Surrogate-model predictions

- 2H-WS₂ (P6₃/mmc), Nᵢ–Mn_W complex: ML-predicted HSE06 (remark: shallow levels aren't counted) donor level (+/0) above Ev 0.22 eV
- InGaZnO₄ (P2/m), Na_In–Al_Ga complex, modeled as an ordered alloy: surrogate HSE06 (remark: shallow levels aren't counted) double acceptor level (-/2-) above Ev 0.93 eV